Estimated by a model fitted to DFT

[ML-estimated HSE06] ZB GaAs, single Cu interstitial adjacent to Zr occupying one Ga site: binding energy (Fermi level at mid-gap) = -0.12 eV
[surrogate HSE06] silicon, substitutional Sb on the Si site with the Cr interstitial as its nearest neighbour: binding energy evaluated at mid-gap = -0.36 eV
[surrogate HSE06] monoclinic HfO2, nearest-neighbor pair of a zirconium atom occupying a hafnium site and molybdenum substituting for hafnium: binding energy (positive if they attract) (Mo_Hf(-3) + Zr_Hf(0) → Mo_Hf–Zr_Hf(-3)) = 0.05 eV
[surrogate DFT-HSE06] Ge (germanium), complex of a vanadium substitutional and a K substitutional: pair binding energy (energy cost of separating the pair) for E_F at the CBM = 0.94 eV